Estimated by a model fitted to DFT

ML-predicted r2SCAN+rVV10 run on Fm-3m LaMg3(100)/Pm-3m PbTiO3(100) interface (remark: this method failed a lab check: work of separation) finished: work of separation = 2.3 J/m2
ML-predicted r2SCAN+rVV10 run on R-3m LiPb(01-12)/Fm-3m MnS(100) interface (remark: this method failed a lab check: work of separation) finished: work of separation = 0.77 J/m2
ML-predicted r2SCAN+rVV10 run on R-3m LiCoO2(10-14)/Fd-3m ZnAl2O4(110) interface finished: work of separation = 1.4 J/m2
ML-predicted r2SCAN+rVV10 run on Pm-3m ThTe(111) on P63/mmc NbSe2(0001) finished: work of separation = 2.25 J/m2
ML-predicted r2SCAN+rVV10 run on F-43m GaSb(100)/P4/nmm ThOS(001) interface finished: work of separation = 0.4 J/m2
ML-predicted r2SCAN+rVV10 run on R-3m Bi4Se3(0001) on P21/c MoO2(010) finished: work of separation = 0.44 J/m2
ML-predicted r2SCAN+rVV10 run on Fd-3m HfMo2(100)/R-3c LaAlO3(01-12) interface (remark: this method failed a lab check: work of separation) finished: work of separation = 2.81 J/m2
ML-predicted r2SCAN+rVV10 run on Pnma SnS(100)/I-42d AgAlSe2(103) interface finished: work of separation = 0.34 J/m2